Approximate values from a learned model for materials that may not exist (not first-principles results)

MgTa2Be3O12 in P1 was studied in ML-HSE06, on the structure from r2SCAN+U, where its electronic permittivity equals 3.3.